Surrogate-model predictions for materials that may not exist (not calculations).

CaZn5Sn6 intermetallic (Immm); ML-r2SCAN; ε_2^inter(2 eV) 23.0
BaHgGeS4 (Ama2); ML-r²SCAN+rVV10; K 32 GPa
Pd2Y3Ag2 intermetallic (C2/m); ML-r2SCAN; rms Fermi velocity ⟨v_F²⟩^(1/2) 4.20 ×10⁵ m/s
CaTiS3 (Pnma), at 300 K; ML-r2SCAN; LTC along the c-axis 1.56 W/(m·K)